Machine-learning estimates, not calculations

B substituting for Sn paired with Zn substituting for Sn in rutile SnO2 was studied in ML-predicted HSE06 (remark: shallow levels aren't counted), where its -1/-2 ionization level above the VBM equals 1.68 eV.
Within estimated HSE06, the 1NN complex of the Sc_Si substitutional defect with Al substituting for Si in 3C-SiC in F-43m (remark: shallow levels aren't counted) is found to have a CBM-referenced depth of ε(-1/-2) of 1.13 eV.
Within surrogate HSE06, Ca at a site normally held by B next to an extra Ni atom between lattice sites in c-BAs is found to have a binding energy at E_F = the valence band's top of 0.59 eV.
The In_Hf-V_Hf pair, q = -5 in HfO2 in Pca21 (polar orthorhombic) was studied in ML-predicted HSE06, where its activation energy for migration equals 2.4 eV.
The Ga vacancy and Hf occupying one Ga site on neighbouring sites in α-GaN was studied in surrogate HSE06, where its association energy for Hf_Ga(+1) + v_Ga(-3) → Hf_Ga–v_Ga(-2) equals 1.88 eV.
One Cl atom in an interstitial position paired with B at a site normally held by Be at nearest-neighbour distance in wurtzite BeO was studied in estimated HSE06, where its binding energy, neutral complex from neutral partners equals 4.31 eV.
B on the Al site next to a Fe atom occupying an Al site in sapphire (Al2O3) was studied in ML-HSE06 (remark: shallow levels aren't counted), where its transition level above valence band (-1/-2) equals 7.23 eV.
One Ca atom in place of a host Zr atom with substitutional Sr on the Hf site as its nearest neighbour in HfZrO4 in Pc (an ordered alloy) was studied in ML-predicted HSE06, where its energy gain upon Ca_Zr(0) + Sr_Hf(0) → Ca_Zr–Sr_Hf(0) equals 0.87 eV.
Within ML-HSE06, Cd_Ga–V_Ga pair in charge state -4 in Ga2O3 (β-phase) is found to have a migration barrier of 2.04 eV.
Within ML-predicted HSE06, N in interstitial configuration [+3] in rhombohedral LaAlO3 is found to have a long-range migration barrier of 1.21 eV.
The +2 state of interstitial Zr atoms in zinc-blende ZnS was studied in ML-estimated r2SCAN, where its rate-limiting migration barrier equals 1.33 eV.
Within ML-estimated r2SCAN, vacancy-mediated Ti_Zn (V_Zn partner), q = 0 in ZnSe (zinc-blende) is found to have a migration energy of 1.53 eV.
Within ML-HSE06, N(i) [+1] in Sc2O3 in Ia-3 (bixbyite) is found to have a long-range migration barrier of 1.7 eV.
Within ML-predicted HSE06, the Nb_Zn-Sc_In complex in InGaZnO4 in P2/m (an ordered alloy) (remark: shallow levels aren't counted) is found to have a location of ε(+3/+2) above the valence band edge of 2.15 eV.
Within estimated HSE06, the Cl_O-Zn_Zr complex in m-ZrO2 (remark: shallow levels aren't counted) is found to have a location of ε(+3/+1) above the valence band edge of 0.65 eV.
A N atom occupying a Ge site paired with a F interstitial in germanium was studied in ML-predicted HSE06 (remark: shallow levels aren't counted), where its location of ε(0/-2) above the valence band edge equals 0.75 eV.
Within ML-HSE06, a complex of a K_i interstitial and a Mn interstitial in C in Fd-3m (remark: shallow levels aren't counted) is found to have a +2/+1 level below the conduction band minimum of 2.55 eV.
Within ML-predicted HSE06, the H_i defect paired with the I_S substitutional defect at nearest-neighbour distance in 2H-MoS2 in P63/mmc is found to have a binding energy (positive if they attract) (Fermi level at the valence band's top) of -0.44 eV.
A complex of Si occupying one Ge site and the Lu_Ge substitutional defect at nearest-neighbour separation in rutile GeO2 was studied in surrogate HSE06, where its association energy for Lu_Ge(+1) + Si_Ge(0) → Lu_Ge–Si_Ge(+1) equals 0.39 eV.
Within ML-estimated HSE06, a complex of Cd substituting for Cu and substitutional N on the O sublattice in cuprite Cu2O is found to have a fixed-charge binding energy for Cd_Cu(+1) + N_O(-1) → Cd_Cu–N_O(0) of 1.02 eV.
Substitutional Re on the Ga site paired with Si occupying one As site at nearest-neighbour distance in zinc-blende GaAs was studied in surrogate HSE06, where its charge-neutral pair binding energy equals 1.21 eV.
Within ML-estimated DFT-r2SCAN, vanadium diffusing interstitially in garnet YAG in Ia-3d, #230 (q = +3) is found to have a migration barrier of 1.12 eV.
Within ML-predicted HSE06, a complex of a substitutional Ge impurity and interstitial vanadium in diamond cubic Si is found to have an E<sub>b</sub> (Fermi level at the conduction band minimum, isolated defects minus complex) of 0.03 eV.
Within estimated r2SCAN, diffusing P interstitials in the +1 charge state in Y2O3 in Ia-3 (bixbyite) is found to have a rate-limiting migration barrier of 1.46 eV.
Magnesium in place of one tungsten atom paired with a Cr_i interstitial in bulk 2H-WSe2 was studied in ML-predicted HSE06 (remark: shallow levels aren't counted), where its 0/-1 charge-state transition energy above the VBM equals 0.61 eV.
P substituting for Al as a nearest neighbour of the H interstitial in wurtzite AlN was studied in ML-HSE06 (remark: shallow levels aren't counted), where its distance of the +3/+1 level below the conduction band equals 3.82 eV.
Within estimated HSE06, a Co_i interstitial beside Mg in place of one Ce atom in ceria (CeO2) in Fm-3m is found to have a charge-conserving binding energy for Mg_Ce(0) + Co_i(+3) → Mg_Ce–Co_i(+3) of 1.51 eV.
Within surrogate HSE06, a complex of Ti at a Si site and a Na_i interstitial in orthorhombic Si2N2O is found to have a binding energy for E_F pinned at mid-gap of 0.31 eV.
Diffusing Ar interstitials [0] in zinc-blende AlAs was studied in ML-HSE06, where its migration barrier equals 1.2 eV.
Zn on Ga's site next to interstitial C in zinc-blende GaSb was studied in ML-predicted HSE06, where its neutral-state association energy equals 0.31 eV.
Within ML-estimated HSE06, a complex of antimony at a boron site and interstitial hydrogen in bulk hexagonal BN is found to have a fixed-charge binding energy for Sb_B(+2) + H_i(+1) → Sb_B–H_i(+3) of -1.18 eV.
A nearest-neighbor pair of a Zn_W substitution and lithium on the tungsten site in tungstenite (WS2) in P63/mmc was studied in ML-estimated HSE06, where its stabilization energy of the pair in Li_W(-1) + Zn_W(-2) → Li_W–Zn_W(-3) equals 0.13 eV.